Estimated by a model fitted to DFT

## rhombohedral Sr₂NI(101̄4)/rhombohedral B₆As(101̄1) junction
ML-r²SCAN+rVV10 results
work of separation (WoS): 0.69 J/m²

## Si₃N₄(0001) (β-silicon nitride structure)/TiAl(101) interface
ML-r²SCAN+rVV10 results
remark: this method failed its lab check
interfacial cleavage energy: 2.93 J/m²

## cubic LaNi₂(100)/hexagonal YCuO₂(101̄0) junction
ML-r²SCAN+rVV10 results
remark: this method failed a lab check: work of separation
work of separation (WoS): 1.5 J/m²

## trigonal Ni₂In₃(101̄0)/monoclinic BiVO₄(110) junction
ML-r²SCAN+rVV10 results
remark: this method failed a lab check: work of separation
work of separation (WoS): 0.93 J/m²

## α-GaGeTe(0001)/cubic Rb₂SnCl₆(110) junction
ML-r²SCAN+rVV10 results
work of separation (WoS): 0.2 J/m²

## rhombohedral Ti₈C₅(0001)/cubic NdB₆(111) junction
ML-r²SCAN+rVV10 results
work of separation (WoS): 3.95 J/m²

## monoclinic CuAl(112̄)/orthorhombic IrSi(010) junction
ML-r²SCAN+rVV10 results
work of separation (WoS): 3.34 J/m²

## Pm-3m CoAl(100) on Fm-3m Pd(111)
ML-r²SCAN+rVV10 results
work of separation (WoS): 4.77 J/m²